Calculated results with some random noise added

{"compound": "hexagonal La2O3", "space_group": "P-3m1", "system": "complex of silicon on the lanthanum site and a hydrogen interstitial", "method": "approximate HSE06", "binding energy (positive if they attract) (between neutral defects) [eV]": 3.79}
{"compound": "monoclinic HfO2", "space_group": "P21/c", "system": "substitutional Si on the Hf site with the N interstitial as its nearest neighbour", "method": "approximate HSE06", "ε(+2/+1) − E_V [eV]": 2.18}
{"compound": "zinc-blende InP", "system": "nearest-neighbour pair of Sn occupying one In site and N substituting for P", "method": "approximate HSE06", "binding energy (attraction positive) for N_P(0) + Sn_In(+1) + e⁻ → N_P–Sn_In(0) [eV]": 0.08}
{"compound": "LaAlO3", "space_group": "R-3c", "system": "mobile interstitial As [-1], rhombohedral", "method": "approximate HSE06", "remark": "r2SCAN's barrier changed by -0.35 eV from the smaller supercell to the larger, so it may not be converged in the cell's size", "activation energy for migration (in all three dimensions) [eV]": 0.94}
{"compound": "silicon", "system": "selenium replacing a silicon atom beside arsenic substituting for silicon", "method": "approximate HSE06", "remark": "at or just beyond a band edge in HSE06", "transition level above valence band (+2/+1) [eV]": 0.11}
{"compound": "CuAu-type InGaAs2", "system": "first-neighbour pair formed by Sn occupying one In site and a vacant In site, an ordered alloy", "method": "approximate HSE06", "remark": "Sn_In–v_In can rearrange into a lower defect", "transition level above valence band (-1/-2) [eV]": -0.12}
{"compound": "wurtzite GaN", "system": "one N atom in an interstitial position directly beside the Al_Ga substitutional defect", "method": "approximate HSE06", "+1/0 charge-state transition energy above the VBM [eV]": 1.66}
{"compound": "BN", "space_group": "F-43m", "system": "Be substituting for B in the first coordination shell of the S_N substitutional defect", "method": "approximate HSE06", "binding energy at E_F = mid-gap [eV]": 0.68}
{"compound": "α-quartz SiO2", "system": "N on O's site next to Sn on Si's site", "method": "approximate HSE06", "remark": "the host may rearrange around N_O–Sn_Si(+3); N_O–Sn_Si(+3) may not be converged; the host may rearrange around N_O–Sn_Si(+2)", "location of ε(+3/+2) above the valence band edge [eV]": -0.16}
{"compound": "diamond", "system": "P on C's site next to a vacancy of C", "method": "approximate HSE06", "position of the 0/-1 level above the VBM [eV]": 1.41}
{"compound": "wurtzite AlN", "system": "Sc substituting for Al paired with a N interstitial", "method": "approximate HSE06", "binding energy (positive if they attract) (Sc_Al(0) + N_i(-1) → Sc_Al–N_i(-1)) [eV]": 0.96}
{"compound": "Hf0.5Zr0.5O2 in hafnia's polar orthorhombic form, with Hf and Zr in alternate (001) planes", "system": "single Ti atom replacing Hf paired with one Sc atom in place of a host Hf atom at nearest-neighbour distance", "method": "approximate HSE06", "E_B (neutral) [eV]": 0.43}
{"compound": "hafnon (HfSiO4)", "system": "nitrogen on the oxygen site next to a hydrogen atom at an interstitial site", "method": "approximate HSE06", "remark": "N_O–H_i(-2) is lower with its parts further apart", "pair binding energy at total charge -2 [eV]": -0.46}
{"compound": "β-Ga2O3", "system": "Ca-on-Ga substitution and Li substituting for Ga side by side", "method": "approximate HSE06", "binding energy (positive if they attract) (Fermi level at the conduction band's bottom) [eV]": -0.94}
{"compound": "zinc-blende GaAs", "system": "extra, interstitial H atom beside S on the As site", "method": "approximate HSE06", "binding energy, neutral complex from neutral partners [eV]": 1.53}
{"compound": "GaSb", "space_group": "F-43m", "system": "mobile interstitial O carrying total charge 0, zinc-blende", "method": "approximate HSE06", "energy barrier for diffusion (excluding formation) (in all three dimensions) [eV]": 1.44}
{"compound": "TiN", "system": "Si on Ti moving with a neighbouring V_Ti, rock-salt", "method": "approximate r2SCAN", "remark": "The lowest form has the vacancy as far from the guest as the definition allows, so they may repel, and be kept together only by the definition", "energy barrier for diffusion (excluding formation) (in all three dimensions) [eV]": 4.28}
{"compound": "beta-Si3N4", "system": "B on Si's site next to Hf on Si's site", "method": "approximate HSE06", "binding energy associated with B_Si(-1) + Hf_Si(0) → B_Si–Hf_Si(-1) [eV]": 0.53}
{"compound": "bixbyite Y2O3", "system": "substitutional Cl on the O sublattice", "method": "approximate HSE06", "+1/0 level, VBM-referenced [eV]": 4.99}
{"compound": "rock-salt MgO", "system": "O vacancy beside a Sc atom occupying a Mg site", "method": "approximate HSE06", "stabilization energy of the pair in Sc_Mg(0) + v_O(0) → Sc_Mg–v_O(0) [eV]": 0.48}
{"compound": "alpha-SnO", "system": "vacant O site and substitutional N on the O site on neighbouring sites", "method": "approximate HSE06", "binding energy of the complex formed via N_O(-1) + v_O(0) → N_O–v_O(-1) [eV]": 0}
{"compound": "monoclinic ZrO2", "space_group": "P21/c", "system": "nearest-neighbor pair of an O vacancy and a Nb atom occupying a Zr site", "method": "approximate HSE06", "defect-pair binding energy for Nb_Zr(-1) + v_O(0) → Nb_Zr–v_O(-1) [eV]": 0.48}
{"compound": "3C-SiC", "system": "nearest-neighbor pair of interstitial H and P in place of one Si atom", "method": "approximate HSE06", "binding energy, neutral complex from neutral partners [eV]": 1.53}
{"compound": "molybdenite (MoS2)", "space_group": "P63/mmc", "system": "S vacancy", "method": "approximate HSE06", "0/-1 level relative to the VBM [eV]": 0.66}
{"compound": "WSe2", "system": "Mg on interstitial sites with charge +2, bulk 2H", "method": "approximate HSE06", "migration barrier (within the (0 0 1) plane) [eV]": 0.76}
{"compound": "bixbyite In2O3", "system": "W on In's site", "method": "approximate HSE06", "remark": "at or just beyond a band edge in HSE06", "+3/+2 charge-state transition energy above the VBM [eV]": 2.82}
{"compound": "zinc-blende ZnSe", "system": "diffusing Fe interstitials with charge +2, unpaired electrons: 4", "method": "approximate r2SCAN", "migration barrier (in all three dimensions) [eV]": 0.87}
{"compound": "zircon, ZrSiO4", "system": "As on interstitial sites with charge -1", "method": "approximate r2SCAN", "rate-limiting migration barrier (along [0 0 1]) [eV]": 0.84}
{"compound": "rutile SnO2", "system": "interstitial As with charge +5", "method": "approximate HSE06", "kinetic barrier to long-range diffusion (along [0 0 1]) [eV]": 0.89}
{"compound": "Si2N2O", "space_group": "Cmc21", "system": "migration of interstitial K, orthorhombic, charge +1", "method": "approximate r2SCAN", "diffusion barrier (along [0 0 1]) [eV]": 1.02}
{"compound": "rutile GeO2", "system": "H_i defect in the first coordination shell of the O monovacancy", "method": "approximate HSE06", "remark": "the atom fills the vacancy", "binding energy (positive if they attract) (Fermi level at the conduction band's bottom) [eV]": 1.32}
{"compound": "zinc-blende ZnS", "space_group": "F-43m", "system": "Al_Zn-Na_Zn pair", "method": "approximate HSE06", "binding energy (Fermi level at mid-gap) [eV]": 0.41}